Machine-learning estimates, not calculations

ML-predicted HSE06 hybrid DFT gives a Ca-on-Hf substitution adjacent to a Se-on-O substitution (Ca_Hf–Se_O) in m-hafnium oxide (remark: shallow levels aren't counted) an E(0/2+) - E_VBM of 1.81 eV.
estimated HSE06 hybrid DFT predicts that a Mo-on-C substitution adjacent to an O interstitial (Mo_C–O_i) in 4H-silicon carbide in No. 186 (remark: shallow levels aren't counted) has an E(0/2+) - E_VBM of 1.33 eV.